Estimated by a model fitted to DFT

The Fe interstitial paired with the C interstitial at nearest-neighbour distance in β-Si3N4 in P63/m was studied in ML-HSE06, where its binding energy (positive if they attract) (C_i(-2) + Fe_i(0) → C_i–Fe_i(-2)) equals 1.49 eV.
Within ML-estimated HSE06, vacancy-mediated Ta_C (V_C partner) in the -2 charge state in SiC in P63mc (4H) is found to have a migration barrier of 4 eV.
Within ML-HSE06, a complex of W on the Zn sublattice and the Zr_Ga substitutional defect at nearest-neighbour separation in InGaZnO4 in P2/m (an ordered alloy) is found to have a charge-neutral pair binding energy of -0.08 eV.
The Sc_Hf-N_i complex in monoclinic HfO2 was studied in estimated HSE06, where its neutral complex dissociation energy equals 2.57 eV.
Within ML-HSE06, a complex of a vacancy left by a missing Si atom and interstitial Fe at nearest-neighbour separation in silicon is found to have a binding energy with the Fermi level at mid-gap of 1.96 eV.
Within ML-estimated HSE06, the nearest-neighbour pair of the Cu_i defect and Be at a site normally held by Y in bixbyite Y2O3 (remark: shallow levels aren't counted) is found to have a +1/0 level, VBM-referenced of 2.64 eV.
A complex of sulfur substituting for oxygen and a F_i interstitial in rutile TiO2 was studied in ML-HSE06, where its pair binding energy (S_O(+6) + F_i(-1) → S_O–F_i(+5)) equals 1.12 eV.
An As atom occupying a N site paired with a Sc atom occupying an Al site in wurtzite AlN in P63mc was studied in ML-estimated HSE06, where its binding energy associated with As_N(+3) + Sc_Al(0) → As_N–Sc_Al(+3) equals 0.58 eV.
Within ML-HSE06, a complex of the Mg-on-Sn substitution and the Cd_Sn substitutional defect at nearest-neighbour separation in alpha-SnO (remark: shallow levels aren't counted) is found to have a ε(0/-2) − E_V of 0.42 eV.
Within ML-HSE06, interstitial Ni beside a Ga vacancy in ZB GaAs is found to have a defect-pair binding energy for v_Ga(0) + Ni_i(0) → v_Ga–Ni_i(0) of 1.57 eV.
A vacancy left by a missing Hf atom with a single K atom replacing Zr as its nearest neighbour in Hf0.5Zr0.5O2 in hafnia's polar orthorhombic form, with Hf and Zr in alternate (001) planes was studied in estimated HSE06, where its energy lowering upon pairing, K_Zr(-3) + v_Hf(-4) → K_Zr–v_Hf(-7) equals -0.88 eV.
Within ML-predicted HSE06, W on Ga's site next to Y on Ga's site in beta-Ga2O3 in C2/m is found to have a neutral complex dissociation energy of 0.07 eV.
The 0 state of Sb on interstitial sites in HfSiO4 (zircon-type) was studied in ML-HSE06, where its hopping barrier for long-range diffusion equals 0.48 eV.
Within ML-HSE06, Fe migration by the interstitial mechanism in LiTaO3 in R3c (rhombohedral, charge +1) is found to have a rate-limiting migration barrier of 1.32 eV.
Within ML-predicted HSE, a complex of vanadium at an interstitial site and a vacant Ga site in wurtzite GaN (remark: shallow levels aren't counted) is found to have a trap level E$_{t}$ − E$_{v}$ (+/0) of 1.46 eV.
Ga on Se's site next to Hf on W's site in bulk 2H-WSe2 was studied in estimated HSE06, where its reaction energy gain for Ga_Se(0) + Hf_W(0) → Ga_Se–Hf_W(0) equals 0.75 eV.
Within surrogate HSE06, F on O's site next to interstitial Ni in MgO in Fm-3m is found to have a complex binding energy for total charge +2 of -0.41 eV.
A nearest-neighbor pair of a H_i interstitial and a Cr atom at an interstitial site in α-quartz SiO2 was studied in ML-estimated HSE06, where its neutral binding energy equals 2.68 eV.
Within ML-r2SCAN, Sb_Al bound to a nearest-neighbour Al vacancy in charge state -3 in θ-Al2O3 is found to have a hopping barrier for long-range diffusion of 2.84 eV.
The 1NN complex of the F-on-Ge substitution with Si at a site normally held by Ge in diamond-cubic Ge was studied in surrogate HSE06, where its reaction energy gain for F_Ge(0) + Si_Ge(0) → F_Ge–Si_Ge(0) equals 0.44 eV.
Within ML-HSE06, a single Ta atom replacing Zr and Lu substituting for Si on neighbouring sites in ZrSiO4 in I41/amd (remark: shallow levels aren't counted) is found to have a ε(-1/-2) measured down from the conduction band edge of 0.37 eV.
Be migration by the vacancy mechanism in Rh in Fm-3m (fcc, on Rh's site, paired with a vacancy of Rh) was studied in estimated r2SCAN, where its migration barrier equals 1.31 eV.
O at a site normally held by P with Al on the In sublattice as its nearest neighbour in cubic InP in F-43m was studied in ML-HSE06, where its binding energy (positive if they attract) (Al_In(0) + O_P(0) + e⁻ → Al_In–O_P(-1)) equals 0.25 eV.
The 1NN complex of the Co interstitial with W occupying one Zr site in monoclinic ZrO2 in P21/c was studied in surrogate HSE06 (remark: shallow levels aren't counted), where its position of the 0/-1 level above the VBM equals 4.51 eV.